Na2[In(OH)4]Cl (P4/nmm) was studied in ML-HSE06, where its high-frequency dielectric constant ε_∞ equals 2.50.
Within ML-r²SCAN with hybrid band edges, a film of Sc0.7Pr0.3O1.5 on GaN (remark: a learned potential made the glass; this method failed a lab check; 4f levels left out) is found to have a conduction-band offset ΔE_c (Sc0.7Pr0.3O1.5 relative to GaN) of 1.65 eV.
a HgCTe(101) slab (Pmma) was studied in ML-r²SCAN+rVV10, where its surface energy σ equals 0.24 J/m2.
SiO2/HfO2 (amorphous, oxide dipole layer with Sn/Th = 75/25) was studied in ML-r2SCAN (remark: a learned potential made the glass; this method failed a lab check; the HfO2 is largely crystalline), where its V_t shift equals -0.100 V.
C10H24Cl3CuN (P-1) was studied in ML-r²SCAN+rVV10, where its hole mass equals 20.6 m0.
PbCuPr (P6_3/mcm) was studied in ML-LDA (remark: 4f levels left out), where its estimated electronic band gap equals 0.00 eV.
TiZr6SiO16 (Cmmm) was studied in ML-r2SCAN, where its ε_∞ (r2SCAN) equals 4.98.
Within ML-r2SCAN, the neutral Se vacancy (V_{Se}) in Ba3AgSiSe3 (I-43m) (μ_Se at the Se-rich limit) is found to have an E_form of 4.22 eV.
amorphous Ti69Ga31 oxide was studied in ML-r²SCAN with HSE06's shift (remark: a learned potential made the glass; this method failed a lab check), where its estimated band gap energy by the Tauc method equals 4.12 eV.
Within ML-r2SCAN, an In3Rh2Y2(001) slab (C2/m) is found to have a work function φ of 3.94 eV.
Within ML-r2SCAN, LaCo6Si4 (P-6m2) is found to have a plasma frequency ω_p of 2.15 eV.
R-3m RbNdS2(0001) on Pm-3m BaZrO3(100) was studied in ML-r²SCAN+rVV10 with HSE06 band edges (remark: 4f levels left out), where its VBO (RbNdS2 − BaZrO3) equals 3.17 eV.